Output of a DFT surrogate for materials that may not exist:

an ML model of a learned potential predicts that amorphous 81SiO2-19Sc2O3 (mol%) has a mass density of 2.6 g/cm3.
ML-DFT (r2SCAN) predicts that Tl5Ag3(Ta2S6)2 (C2/c) has an optical dielectric constant calculated with r2SCAN of 7.1.
ML-DFT (r2SCAN) gives Y6SnS5 (I4/mcm) a ΔH_f of -2.0 eV/atom.
ML-DFT (r2SCAN) gives K4Rb3H16Rh2Au (Fm-3m) a low-frequency dielectric constant of 7.
ML-r2SCAN+U gives Ag3NiFe4O8 (P1) a bulk elastic modulus of 145 GPa.
an ML model of a learned potential gives a-Y0.53Si0.47O1.44N0.196 a mass density of 4.1 g/cm3.
ML-r2SCAN+D3 predicts that amorphous Si13Ga10S77 (remark: a learned potential made the glass) has a predicted band gap excluding tail states of 2.1 eV.
ML-r2SCAN with hybrid band edges gives amorphous Hf2Sc2O7 on Ge7Sn (remark: a learned potential made the glass; this method failed a lab check) an electron tunneling barrier of 3.1 eV.
ML-DFT (PBEsol) gives Ba4Al15Si2Ge7 (P4/mmm) a ρ(300 K) of 35 uOhm cm.
ML-DFT (r2SCAN) predicts that a neutral Ag vacancy in Ag2Cu(NO3)4 (P-1) (Ag-rich) has a formation energy of 1.2 eV.
ML-r2SCAN+rVV10 gives LaZnInTe3 (P2_1/m) (remark: without LO-TO splitting) a top zone-centre optical mode of 176 cm^-1.
ML-DFT (r2SCAN) predicts that Y3GaO6 (Ia-3) has a low-frequency dielectric constant of 16.
ML-hybrid DFT (HSE06) predicts that Pb2Ac2O7 (Fd-3m) has a predicted electronic band gap of 1.9 eV.
ML-r2SCAN+rVV10 predicts that Cs2N14As3(010) surface (P-1) has a surface energy σ of 0.2 J/m².
ML-DFT (r2SCAN) gives ZrTa3Ni2 (Fmm2) a bare plasma frequency ω_pl of 3.4 eV.
an ML model of a dielectric-dependent hybrid with spin–orbit coupling predicts that YInO3/K0.5Na0.5NbO3 on LSAT(001) (remark: this method failed a lab check) has a valence band offset of YInO3 with respect to K0.5Na0.5NbO3 of 0.2 eV.
ML-r2SCAN+rVV10 with HSE06 band edges gives cubic LaAlO3 (100) contacted by cubic ScAl3 (100), fit 2 (remark: this method failed a lab check) an n-type Schottky barrier height of 0.7 eV.
ML-HSE06 with spin–orbit coupling gives AlAs0.5625P0.4375/In0.0625Al0.9375As0.125P0.875 on GaAs(110) (remark: this method failed a lab check) a valence band offset of AlAs0.5625P0.4375 with respect to In0.0625Al0.9375As0.125P0.875 of 0.1 eV.
ML-r2SCAN+rVV10 gives a dilute Sn solute in C (R-3m) a heat of solution with respect to the pure elemental solute of 7.0 eV.
ML-DFT (r2SCAN) gives Ca3Pd2Pt (P4/mmm) a bare plasma frequency ω_pl of 4.0 eV.
ML-DFT (r2SCAN) predicts that a SrVO3 contact to In2AsP (001) has an interfacial energy of 0.1 J/m².
ML-DFT (r2SCAN) predicts that GdBS3 (Pna2_1) has an optical dielectric constant calculated with r2SCAN of 6.1.
ML-DFT (r2SCAN) gives the (021) surface of Ho7Ti22NbNi2Sn7 (P1) a surface energy σ of 1.6 J/m².
ML-r2SCANh gives a neutral selenium monovacancy (V_Se) in Hg3ZnBeSe5 (P1) (selenium chemical potential at its upper limit) a formation energy of 1.5 eV.